- HfZr2C3 (Immm): ML-DFT-r2SCAN C13 122 GPa
- Ca7MgZn8O16 (Cm): ML-DFT-r2SCAN C13 83 GPa
- Mg2In3Ag3Pd24 (P-31m): ML-DFT-r2SCAN C13 118 GPa
- BaMg6Ag4 (P-6m2): ML-DFT-r2SCAN C13 36 GPa
- In2Sn4SbIr2 (P-1): ML-r2SCAN+rVV10 C13 59 GPa
- BeGa2GeN4 (P-1): ML-DFT-r2SCAN C13 104 GPa
- Nb2Ga2Ni9Mo2Ru9 (P4/mmm): ML-DFT-r2SCAN C13 201 GPa
- CaLaCrMoO6 (P1): ML-r2SCAN+U C13 129 GPa
- Rh2Cu2Pt3 (C2/m): ML-DFT-r2SCAN C13 165 GPa
- LiHg2InS4 (I-42m): ML-r2SCAN+rVV10 C13 49 GPa
- BaLaCu2Sb2 (P-3m1): ML-r2SCAN+rVV10 C13 36 GPa
- Ti2TaCr3 (P4/mmm): ML-DFT-r2SCAN C13 88 GPa
- TaV3Te2Se6 (Pmc21): ML-r2SCAN+rVV10 C13 16 GPa
- CePdIn6 (P4/mmm): ML-DFT-r2SCAN C13 52 GPa
- BiAlSO6 (P-31c): ML-DFT-r2SCAN C13 102 GPa
- Fe3Ni2B3Pd4 (Pm): ML-DFT-r2SCAN C13 163 GPa
- Zr4CoAlSi2 (P-6m2): ML-DFT-r2SCAN C13 80 GPa
- Y5Al3Ni11Ge8 (I4/mmm): ML-DFT-r2SCAN C13 101 GPa
- Hf2BiSb (P6_3/mmc): ML-DFT-r2SCAN C13 80 GPa
- CrPd5 (Cmmm): ML-DFT-r2SCAN C13 149 GPa
- La12Al10CuAu (P4mm): ML-DFT-r2SCAN C13 42 GPa
- AgMg2InSe4 (I-42m): ML-DFT-r2SCAN C13 44 GPa
- ordered CoRh2In0.5Al0.5 (P4/mmm): ML-DFT-r2SCAN C13 165 GPa
- BaSr6Zn7Si9 (P-42m): ML-DFT-r2SCAN C13 33 GPa